- IScTe (Pmn21, #31): ML-hybrid DFT (HSE06) estimated band gap 1.60 eV
- sodium calcium protactinium oxide (NaCa2PaO6) (Imm2, #44): ML-hybrid DFT (HSE06) estimated band gap 4.36 eV
- BBiO5Sr2 (I4/mcm, #140): ML-hybrid DFT (HSE06) estimated band gap 3.30 eV
- hafnium zirconium nitride (Hf2Zr2N3) (C2/m, #12): ML-hybrid DFT (HSE06) estimated band gap 0.00 eV
- BrIP2Sr4 (R-3m, #166): ML-hybrid DFT (HSE06) estimated band gap 2.30 eV
- Ba-Sr-Au compound BaSr4Au (C2/c, #15): ML-hybrid DFT (HSE06) estimated band gap 0.00 eV
- AlCa2Fe2N6Ta (P63/m, #176): ML-hybrid DFT (HSE06) estimated band gap 2.06 eV
- C2H18F6N8O2Si (P-1): ML-GW (G0W0 from r2SCAN) estimated band gap 9.00 eV
- Al3InPt12Sc5Zn3 (P-31m, #162): ML-hybrid DFT (HSE06) estimated band gap 0.00 eV
- Cs3Li6In3HgS14 (P2/m): ML-G0W0 with spin-orbit coupling estimated band gap 3.27 eV
- Al2GeHgMgTe3 (Pmc21, #26): ML-hybrid DFT (HSE06) estimated band gap 1.55 eV
- Bi2Fe2O15P3Pd (P41, #76): ML-hybrid DFT (HSE06) estimated band gap 2.41 eV
- Ba3Ag2As2 (C2/m): ML-hybrid DFT (HSE06) estimated band gap 0.00 eV
- CaO6Sr2Te (P3, #143): ML-hybrid DFT (HSE06) estimated band gap 5.16 eV
- bismuth tin telluride (BiSn3Te6) (P21/m, #11): ML-hybrid DFT (HSE06) estimated band gap 0.00 eV
- YCu2LaSe4 (P3m1): ML-hybrid DFT (HSE06) estimated band gap 1.98 eV
- CsP6S28Te2Zn9 (P21/c, #14): ML-HSE06+D3 estimated band gap 1.11 eV
- Mn2AlCr3S8 (R-3m): ML-HSE06+D3 estimated band gap 2.40 eV
- MgRbSbTe3 (P21/m, #11): ML-DD-r2SCANH with spin-orbit coupling estimated band gap 1.57 eV
- yttrium scandium bismuth telluride (Y2Sc9BiTe6) (Pmm2, #25): ML-hybrid DFT (HSE06) estimated band gap 0.00 eV
- cesium potassium tin phosphide (Cs3KSn4P4) (P63mc, #186): ML-hybrid DFT (HSE06) estimated band gap 1.16 eV
- SSe4Zn5 (C2/m, #12): ML-hybrid DFT (HSE06) estimated band gap 1.75 eV
- Ag3Br3Fe6In2O21 (P21/c, #14): an ML model of an optimally tuned hybrid with spin-orbit coupling estimated band gap 2.59 eV
- As3CuGa3ScTe8 (P-4, #81): ML-hybrid DFT (HSE06) estimated band gap 1.27 eV
- tin barium fluoride (SnBaF4) (Aem2, #39): ML-hybrid DFT (HSE06) estimated band gap 4.61 eV
- Be5Hg2SeTe8Zn2 (P21/c, #14): ML-hybrid DFT (HSE06) estimated band gap 2.14 eV
- PSbSe4 (I-4m2, #119): ML-hybrid DFT (HSE06) estimated band gap 0.85 eV
- As2GeLaMgSe2 (P21, #4): an ML model of an optimally tuned hybrid estimated band gap 1.14 eV
- magnesium beryllium oxide (MgBeO2) (I-42d, #122): ML-DD-RSH-CAM estimated band gap 8.77 eV
- In4SbTe3 (Pm-3m, #221): ML-hybrid DFT (HSE06) estimated band gap 0.00 eV
- CdSTeZn (R3m, #160): ML-HSE06+D3 estimated band gap 1.25 eV
- O5SrTeTi (C2/c, #15): ML-hybrid DFT (HSE06) estimated band gap 3.41 eV